Estimates, from a fitted model

# ML-estimated energy gap [eV]; ML-estimated melting point T_m [K]; ML-estimated thermal conductivity κ [W/(m K)]
FeTe0.34Se0.66 0.59, 1234, 3.34
Al2As0.03P0.97 1.4, 1341, 19.9
Sb2Se0.5S2.5 1.5, 817, 1.03
KCdN 0.79, 1004, 5.7
Sc0.9Tm0.1VO4 3.5, 1893, 5.7
Sr3F3FeO3 2.6, 1623, 3.13
Cd0.5In2.25Ag0.1Li0.15Te4 0.9, 979, 0.96
Mn0.05Sr1.95ScSbO6 3.3, 2346, 4.10